All results below come from a machine-learned surrogate that estimates what the named method would give; none is a calculation or measurement. Some random noise has been added.

If you need the neutral-pair binding energy (positive when the pair is more stable than its separate neutral parts) for Co at a site normally held by Si with a single Zr atom replacing Si as its nearest neighbour in silicon, estimated HSE06 gives 1.59 eV.
In the estimated r2SCAN description of one H atom in an interstitial position at the Pd/SiGe(110) interface (remark: an idealized interface), the solute segregation energy (energy with the dopant at its preferred interface site less that with it in the semiconductor) is -1.1 eV.
The entry for interstitial Ti and H at a site normally held by O on neighbouring sites in TiO2 (P42/mnm) records the estimated HSE06 neutral complex binding energy as 0.6 eV.
With the estimated r2SCAN functional, the work of separation (relaxed, with the impurity staying on whichever surface gives the lower energy) for the Ni(111)/β-gallia-type Al2O3(100) stack with C at a dose of 1.2e15 cm^-2 between the layers (remark: not checked against measurements) works out to 0.1 J/m2.
Result for TiN(001) on rutile-type TiO2(100) with a sheet density of 4.9e14 H atoms per cm² trapped beneath the film (remark: not checked against measurements), estimated r2SCAN level, work of separation (relaxed separated slabs minus the joined interface, per unit area, with the impurity on its preferred side): 0.8 J/m².
Note that the estimated HSE06 pairing energy (isolated neutral defects minus neutral pair, positive if bound) for the nearest-neighbour configuration of one Bi atom in place of a host Se atom and the Pt-on-Zn substitution in zinc-blende ZnSe is 2.47 eV.
Result for Al(001) in contact with molybdenum disilicide-type MoSi2(001) across an interface containing a sheet density of 3.3e14 C atoms per cm² (remark: not checked against measurements), estimated r2SCAN level, impurity-modified work of separation: 1.3 J/m².
Using estimated r2SCAN+rVV10, we find that the relaxed separation energy per unit area for molybdenum disilicide-type WSi2(001) covered first with H impurities at 9.7e14 cm⁻² and then with Co(0001) (remark: this method has passed no lab check, and failed one on pairs that react) is 2.62 J/m2.
Within the estimated HSE06 approximation, the pair binding energy (energy of the isolated neutral defects minus that of the neutral pair) for F on the O sublattice and the H_O substitutional defect side by side in polar orthorhombic HfO2 takes the value 3.1 eV.
Checked the estimated r2SCAN bulk-to-interface segregation energy for an extra W atom between lattice sites at the buried interface of HfZn2-covered Si(001) (remark: an idealized interface) and got about -2.66 eV.
According to estimated HSE06, the neutral complex binding energy for the nearest-neighbour configuration of Li on the In sublattice and an extra vanadium atom between lattice sites in In2O3 equals about 7.09 eV.
The predicted segregation energy per atom (most stable interface position minus a position inside the semiconductor) for the Mo interstitial in the interfacial region of amorphous Ta0.8Zr0.2O2.4/SiGe3(001) (remark: an idealized interface; a learned potential made the glass), using estimated r2SCAN, is -0.4 eV.
We report the estimated r2SCAN dopant segregation energy (best interface site relative to the semiconductor interior, negative if the interface is preferred) for the amorphous B0.9Hf0.1O1.55/Si(001) interface with Bi on a host lattice site (remark: an idealized interface; a learned potential made the glass) as -0.4 eV.
For a layer of Nb(110) on a substrate of tugarinovite-type MoO2(010) with 9.9 atoms of B per square nanometre sandwiched between them (remark: not checked against measurements), the estimated r2SCAN relaxed separation energy per unit area is 1.91 J/m².
If estimated r2SCAN is used for a single Cu interstitial at the interface of Si(111) with an overlayer of Sn (remark: an idealized interface), the resulting interface segregation energy (lowest-energy interface site minus semiconductor bulk site) is -1.51 eV.
The interfacial segregation energy (energy at the preferred interface site, taking the semiconductor interior as zero) that estimated r2SCAN assigns to an extra Ti atom between lattice sites placed at the GdSi-on-Ge(110) interface (remark: an idealized interface) is about -3.9 eV.
Next is Au(001) deposited over an amount of Cl equivalent to 1/3 ML on rhombohedral MoB2-type MoB2(10-14) (remark: this method has passed no lab check, and failed one on pairs that react), where estimated r2SCAN+rVV10 puts the relaxed work of separation at 1.0 J/m2.
